Estimated by a model fitted to DFT

surrogate r2SCAN+rVV10 run on film of TiGa3(001) on Nb3Au(100) finished: work of separation = 3.78 J/m²
surrogate r2SCAN+rVV10 run on film of MgF2(100) on Ag2SiS3(001) finished: work of separation = 0.26 J/m²
surrogate r2SCAN+rVV10 run on I41/amd Mo2N(100) on Fm-3m Ca(110) finished: work of separation = 1.72 J/m²
surrogate r2SCAN+rVV10 run on P-6m2 MoP(10-10) on Im-3m Mo(100) finished: work of separation = 5.21 J/m²
surrogate r2SCAN+rVV10 run on Im-3m W(110) on I4/mmm Dy2O2Te(101) (remark: this method failed a lab check: work of separation) finished: work of separation = 1.7 J/m²
surrogate r2SCAN+rVV10 run on film of TiAl(110) on hexagonal Co(0001) finished: work of separation = 4.1 J/m²
surrogate r2SCAN+rVV10 run on Nb(110) on ZnGa2O4(001) (spinel structure) (remark: this method failed a lab check: a work of adhesion's change between two substrates) finished: work of separation = 1.88 J/m²
surrogate r2SCAN+rVV10 run on film of Cu2CdSiTe4(001) on cubic PbTiO3(100) finished: work of separation = 0.57 J/m²
surrogate r2SCAN+rVV10 run on film of Al(110) on Cu2ZnSiTe4(110) (remark: this method failed a lab check: work of separation) finished: work of separation = 0.88 J/m²
surrogate r2SCAN+rVV10 run on film of MgAg(110) on Mg2NF(101) (remark: this method failed a lab check: work of separation) finished: work of separation = 0.96 J/m²
surrogate r2SCAN+rVV10 run on film of CsH(100) on MgO(100) finished: work of separation = 0.28 J/m²
surrogate r2SCAN+rVV10 run on film of Pb(100) on Nb2Se(001) finished: work of separation = 0.84 J/m²
surrogate r2SCAN+rVV10 run on MoC(10−11)/La(001) interface (remark: this method has passed no lab check, and failed one on pairs that react) finished: work of separation = 3.08 J/m²
surrogate r2SCAN+rVV10 run on film of Pt(111) on monoclinic Al2O3(100) (remark: this method failed a lab check: work of separation) finished: work of separation = 0.73 J/m²
surrogate r2SCAN+rVV10 run on film of Nb2Se9(001) on ZnSe(110) finished: work of separation = 0.3 J/m²
surrogate r2SCAN+rVV10 run on film of Ir(111) on Sr2PdO3(001) (remark: this method failed a lab check: work of separation) finished: work of separation = 1.05 J/m²
surrogate r2SCAN+rVV10 run on Fd-3m LaMg2(111) on P63/m Ba4Ta2O9(0001) (remark: this method failed a lab check: work of separation) finished: work of separation = 0.99 J/m²
surrogate r2SCAN+rVV10 run on Fd-3m YPt2(110) on P213 FeSi(110) (remark: this method failed a lab check: work of separation) finished: work of separation = 3.16 J/m²
surrogate r2SCAN+rVV10 run on Pnma PdSi(011) on P63/mmc BN(0001) (remark: this method failed a lab check: work of separation) finished: work of separation = 0.35 J/m²
surrogate r2SCAN+rVV10 run on film of TiSi(110) on cubic C(110) (remark: this method failed a lab check: work of separation) finished: work of separation = 3.94 J/m²
surrogate r2SCAN+rVV10 run on film of ZrSiS(001) on AgCuS(010) (remark: this method failed a lab check: work of separation) finished: work of separation = 0.6 J/m²
surrogate r2SCAN+rVV10 run on film of Co2FeAl(110) on BiTi8O7(010) finished: work of separation = 2.66 J/m²
surrogate r2SCAN+rVV10 run on film of W5Si3(100) on NbO(100) finished: work of separation = 2.95 J/m²
surrogate r2SCAN+rVV10 run on Cmce Ga(111) on Pnnm CaCl2(100) (remark: this method failed a lab check: work of separation) finished: work of separation = 0.31 J/m²